Machine-learning estimates, not calculations

Compound  Space group  Case  Functional  Result
diamond cubic Si  Fd-3m  Pt on Si's site next to interstitial Fe  ML-hybrid DFT (HSE06)  Eb (isolated defects minus complex) for Fermi level in the middle of the gap 0.83 eV
monoclinic HfO2  -  Li in an interstitial position complexed with Cu in an interstitial position  ML-estimated hybrid DFT (HSE06)  Eb (isolated defects minus complex) for (Cu_i–Li_i)^+2 from Cu_i^+1 + Li_i^+1 0.01 eV
4H-SiC  -  In on the Si site complexed with H on the Si site  estimated hybrid DFT (HSE06)  Eb (isolated defects minus complex) for (H_Si–In_Si)^-2 from H_Si^-1 + In_Si^-1 0.24 eV